Task: estimate the ML-DD-RSH-CAM result for a potassium self-interstitial (K_{i}) in KScSe2 [I-42d, tetragonal] (remark: further charges may be stable).
Answer: trap level Et − Ev (0/+) 3.93 eV

Q: What does ML-r²SCAN with HSE06 band edges give for Y on Ho's site in HoCuS2 [Pnma] (remark: further charges may be stable; 4f levels left out)?
A: The trap level Et − Ev (0/+) is 0.01 eV.

Q: What does ML-DD-RSH-CAM give for a fluorine dopant on an oxygen site (FO) in Ca3GeO [Pm-3m, cubic] (remark: further charges may be stable)?
A: The trap level Et − Ev (0/+) is 0.39 eV.

Q: What does ML-DD-RSH-CAM give for an iodine dopant on a selenium site (ISe) in TlPt2Se3 [P-3m1, trigonal] (remark: further charges may be stable)?
A: The trap level Et − Ev (0/+) is 0.69 eV.

Q: What does ML-DD-RSH-CAM give for a neodymium dopant on a calcium site (NdCa) in CaWO3Cl2 [Cmcm, orthorhombic] (remark: further charges may be stable; 4f levels left out)?
A: The trap level Et − Ev (0/+) is 4.71 eV.

Q: What does ML-HSE06 give for a strontium dopant on a bismuth site (SrBi) in BaBi2O4 [C2/m, monoclinic] (remark: further charges may be stable)?
A: The trap level Et − Ev (0/+) is 0.87 eV.

Q: What does ML-HSE06 give for a strontium self-interstitial (Sr_{i}) in LiSrPO4 [P61, hexagonal] (remark: further charges may be stable)?
A: The trap level Et − Ev (0/+) is 6.23 eV.

Q: What does ML-r²SCAN+rVV10 with HSE06 band edges give for a strontium dopant on a potassium site (SrK) in K2AgSb [Cmcm, orthorhombic] (remark: further charges may be stable)?
A: The trap level Et − Ev (0/+) is 1.64 eV.